{"formula": "Sr2NiSbN", "sg": "P4/mmm", "xc": "ML-r2SCAN", "estimated VBM–CBM gap [eV]": 0.0}
{"formula": "lithium bromide", "sg": "P3221", "xc": "ML-r2SCAN", "electronic dielectric permittivity εel (r2SCAN meta-GGA)": 2.8}
{"formula": "1L phosphorene supported on RuAl(110)", "xc": "ML-r²SCAN+rVV10 with HSE06 band edges", "remark": "this method failed a lab check", "n-type Schottky barrier height [eV]": 0.4}
{"formula": "PrNiO2", "sg": "P4/mmm", "xc": "ML-r²SCAN+U", "bulk modulus K [GPa]": 163}
{"formula": "Y3Ti2Zn3N6", "sg": "P1", "xc": "ML-r²SCAN+rVV10", "estimated VBM–CBM gap [eV]": 0.0}
{"formula": "non-crystalline W0.52Te0.48 (ρ = 2.632 g/cm³)", "xc": "ML-r²SCAN+rVV10", "remark": "a learned potential made the glass", "modulus of elasticity [GPa]": 73}
{"formula": "Rb2NaLaF6", "sg": "Fm-3m", "case": "F self-interstitial (F_i)", "xc": "ML-r²SCAN with HSE06 band edges", "remark": "further charges may be stable", "ε(0/1−) − Ev [eV]": 2.3}
{"formula": "Na2CuAsS4", "sg": "Pc", "xc": "ML-r²SCAN+rVV10", "remark": "without LO-TO splitting", "top zone-centre optical mode [1/cm]": 401}
{"formula": "interface of KTaO3 with SrZr0.75Hf0.25O3, pseudomorphic on PbSnO3(001)", "xc": "an ML model of a dielectric-dependent hybrid with spin–orbit coupling", "remark": "this method failed a lab check", "Ev(first layer) - Ev(second layer) [eV]": 0.5}
{"formula": "crystalline Mo3NbC4 on a SiO2 substrate", "xc": "ML-r2SCAN", "remark": "a learned potential made the glass; this method failed a lab check", "effective workfunction Φ_eff [eV]": 4.2}
{"formula": "Hf6Sn3C4", "sg": "P-6m2", "xc": "ML-PBEsol", "estimated VBM–CBM gap [eV]": 0.0}
{"formula": "Rb2Ge2S5", "sg": "C2/c", "case": "(1 1 0) surface", "xc": "ML-r2SCAN", "ionisation energy [eV]": 5.3}
{"formula": "ReOs2Sb6", "sg": "Pnnm", "xc": "ML-r2SCAN", "estimated VBM–CBM gap [eV]": 0.0}
{"formula": "Ca20Te3Se10S5O2", "sg": "P21212", "case": "temperature: 300", "xc": "ML-r2SCAN", "Tr(κL)/3 of the isotopically pure material at 300 K (BTE, r2SCAN functional) [W/m·K]": 2.5}
{"formula": "Ho5Hf8Ga12Ir17", "sg": "P3m1", "xc": "ML-r2SCAN", "room-temperature resistivity [μΩ-cm]": 77}
{"formula": "Fe24Hf5O46(CO2)", "sg": "P2/m", "case": "(1 0 1) surface", "xc": "ML-r2SCAN", "ionisation energy [eV]": 6.0}
{"formula": "LaCrN3", "sg": "Pmc21", "xc": "ML-r2SCAN", "effective mass of electrons [m₀]": 1.7}
{"formula": "NiAl2Si2", "sg": "Immm", "xc": "ML-r2SCAN", "ΔHf [eV atom⁻¹]": -0.2}
{"formula": "Si5As2", "sg": "C2/m", "case": "(100) surface, from the bulk band edges", "xc": "ML-r2SCAN", "ionisation energy [eV]": 5.0}
{"formula": "Ca10Sn3Ge2Mo5O30", "sg": "I222", "xc": "ML-r²SCAN+U", "mh* [m₀]": 7}
{"formula": "Pt3Sn(111)/Al-ended AlB2(10−14) (aluminium diboride structure) stack", "xc": "ML-r²SCAN+rVV10", "remark": "this method failed a lab check", "work of separation [J m-2]": 3.2}
{"formula": "amorphous Al41La39Sc20 oxide", "xc": "ML-r2SCAN", "remark": "a learned potential made the glass", "dielectric constant κ (static)": 18}
{"formula": "ScZr3N4", "sg": "C2/m", "xc": "ML-r2SCAN", "average linear thermal expansion coefficient at 300 K [ppm/K]": 7}
{"formula": "Cd(0001)/CaCO3(10−14) (calcite structure) stack", "xc": "ML-r²SCAN+rVV10 with HSE06 band edges", "n-type Schottky barrier height [eV]": 3.3}